Surrogate-model predictions

ML-estimated r²SCAN+rVV10 gives a cesium(100)/Nb6C5(021) junction an ideal work of separation (W_sep) of 0.95 J/m².